Machine-learning estimates, not calculations

Task: estimate the ML-predicted r2SCAN+rVV10 result for P6222 NbSi2(0001) on Fm-3m Au(100).
Answer: work of interfacial separation 2.9 J/m2

Task: estimate the ML-predicted r2SCAN+rVV10 result for hexagonal Zr5Si3(0001)/cubic Mg2Sn(111) (remark: this method failed a lab check: work of separation).
Answer: work of interfacial separation 2.5 J/m2

Q: What does ML-predicted r2SCAN+rVV10 give for Cmcm CsCuO(110) on Fm-3m CdO(100)?
A: The work of interfacial separation is 0.4 J/m2.

Q: What does ML-predicted r2SCAN+rVV10 give for Co(0001) on RuB2(110) (ruthenium diboride structure) (remark: this method has passed no lab check, and failed one on pairs that react)?
A: The work of separation (WoS) is 4.1 J/m2.